Formula & Symmetry & Functional & Static dielectric constant \\
\hline
CaAg2GeS4 & I222, orthorhombic & ML-r2SCAN and r2SCAN+rVV10 & 15.0 \\